Rough figures, taken from calculations and perturbed at random

[approximate HSE] monoclinic HfO₂ (P2₁/c, monoclinic), (Mg_Hf–Sr_Hf) defect complex (remark: the host may rearrange around Mg_Hf–Sr_Hf(+1); a lower state of Mg_Hf–Sr_Hf(+1) may be missing; the host may rearrange around Mg_Hf–Sr_Hf(0)): (0/+1) defect level above the top of the valence band = 0.76 eV